Machine-learning estimates, not calculations

Formula; Functional; Remark; Result
Ba(110)–NiSi2(110) interface; estimated r²SCAN+rVV10; this method has passed no lab check, and failed one on pairs that react; ideal work of separation (W_sep) 1.93 J m⁻²
hexagonal YSi2(11-20)/trigonal CaMg2Sb2(0001); estimated r²SCAN+rVV10; this method failed a lab check: work of separation; separation work 0.92 J m⁻²
cubic Cr(111)/rhombohedral MoS2(0001); estimated r²SCAN+rVV10; this method failed a lab check: work of separation; separation work 1.64 J m⁻²
rhombohedral Ti2O3(0001)/hexagonal TaB2(10-11); estimated r²SCAN+rVV10; -; separation work 2.06 J m⁻²
tetragonal Gd2BiO2(001)/tetragonal FeGa3(001); estimated r²SCAN+rVV10; this method failed a lab check: work of separation; separation work 1.99 J m⁻²
rhombohedral Ni3S2(01-12)/cubic KZnF3(110); estimated r²SCAN+rVV10; this method failed a lab check: work of separation; separation work 0.81 J m⁻²
cubic YMg(100)/cubic YIr2(100); estimated r²SCAN+rVV10; -; separation work 3.87 J m⁻²
cubic Cu(100)/orthorhombic BaCu2S2(100); estimated r²SCAN+rVV10; this method failed a lab check: work of separation; separation work 2.18 J m⁻²
orthorhombic NiSi(001)/orthorhombic FeSe2(010); estimated r²SCAN+rVV10; this method failed a lab check: work of separation; separation work 1.72 J m⁻²
P-6m2 ZrTe(10-10) on Fm-3m SrS(100); estimated r²SCAN+rVV10; this method failed a lab check: work of separation; separation work 0.34 J m⁻²
Pm-3m SmRh(110) on R-3c InF3(0001); estimated r²SCAN+rVV10; this method failed a lab check: work of separation; separation work 2.4 J m⁻²
tetragonal Ta2B(001)/cubic Li(110); estimated r²SCAN+rVV10; -; separation work 2.3 J m⁻²
HfO2(110) [Pca2_1]/monoclinic InNbO4(110); estimated r²SCAN+rVV10; -; separation work 3.12 J m⁻²
cubic Cu(110)/orthorhombic CaSnO3(010); estimated r²SCAN+rVV10; this method failed a lab check: work of separation; separation work 1.69 J m⁻²
cubic Co2MnSi(110)/cubic Mo3Ge(110); estimated r²SCAN+rVV10; -; separation work 4.44 J m⁻²
cubic Ra(100)/cubic PaAs(100); estimated r²SCAN+rVV10; -; separation work 0.83 J m⁻²